Estimates from a network trained on simulations for real and hypothetical materials (not first-principles results).

[ML-r2SCAN+U and HSE06] Bi3Co2Cr2YO12 (P-1, No. 2): ε_s = 36.2
[ML-r2SCAN+U and HSE06] BaFe2(Sb2O7)2 (C2/c): ε_s = 12.9
[ML-r2SCAN and r2SCAN+rVV10] Th3Ge3Bi4O18 (Ccce, No. 68): ε_s = 33.1
[ML-r²SCAN] ZnCuKTe2 (Pnma, No. 62): ε_s = 12.6
[ML-r²SCAN] TaO5P (C2/c, No. 15): ε_s = 16.5
[ML-r²SCAN] Si2BAsO8 (P-4, No. 81): ε_s = 4.69
[ML-r²SCAN] Sc3BaLiN4 (P-1, No. 2): ε_s = 20.4
[ML-r²SCAN] CrGa28Mg3N32 (P3m1, No. 156): ε_s = 11.4
[ML-r2SCAN+U+rVV10, with HSE06's ε∞] Mn3Fe4Si6O24 (P-1): ε_s = 10.1
[ML-r²SCAN] KSc3O5 (P-6m2): ε_s = 17.0
[ML-r2SCAN and r2SCAN+rVV10] Cu3PSe3S (Pmn21, No. 31): ε_s = 12.4
[ML-r²SCAN] Be3AlN3 (P63/mmc): ε_s = 14.2
[ML-r2SCANh] TaBiCaS5 (Pbca, No. 61): ε_s = 24.6
[ML-r2SCAN and r2SCAN+rVV10] K2PdCl4 (P4/mmm): ε_s = 4.62
[ML-r²SCAN] La2Si2O7 (P-1, No. 2): ε_s = 14.4
[ML-r²SCAN] Pt3Mg2S8 (C2/m, No. 12): ε_s = 11.6
[ML-r²SCAN] Sc2Zn2O5 (Pc, No. 7): ε_s = 15.9
[ML-r2SCANh] MgCd2Te3 (Cmmm): ε_s = 11.9
[ML-r²SCAN] Ba2O3 (Ia-3, No. 206): ε_s = 16.3
[ML-r2SCAN and r2SCAN+rVV10] CuAs2H8F4 (P-3c1, No. 165): ε_s = 5.42
[ML-r2SCAN+U and HSE06] NiSr4O6 (R-3c, No. 167): ε_s = 14.2
[ML-r2SCAN+U and HSE06] Cr2NiO7 (I41/a, No. 88): ε_s = 6.54
[ML-r2SCAN+U+rVV10 and HSE06] IrVO4 (C2/m, No. 12): ε_s = 15.0
[ML-r²SCAN] HgCd2Sr3Ba3N6 (R3m, No. 160): ε_s = 24.3
[ML-r2SCAN+U and HSE06] MnRb2F5 (P4/mmm, No. 123): ε_s = 5.73
[ML-HSE06] Zr2Te4O11Br2 (P321, No. 150): ε_s = 17.8
[ML-B3LYP] Gd6Te8MoO28 (Cm): ε_s = 15.2
[ML-r²SCAN] LiTl2ScF6 (Fm-3m): ε_s = 32.6
[ML-r²SCAN] U2SrBa2B6O18 (P-1, No. 2): ε_s = 9.1
[ML-r²SCAN] Mn2VS3 (R-3c): ε_s = 15.5
[ML-r2SCAN+U+rVV10 and HSE06] K2Hf(CO3)2·4H2O (P21/c, No. 14): ε_s = 6.24
[ML-r2SCAN and r2SCAN+rVV10] YKTe4 (Cmmm, No. 65): ε_s = 14.2